ML-HSE06 with spin–orbit coupling gives the gallium phosphide/AlSb0.1875P0.8125 heterojunction on a (001) ZnSe substrate (remark: this method failed a lab check) a valence band offset Ev(GaP) − Ev(AlP0.8125Sb0.1875) of 0.12 eV.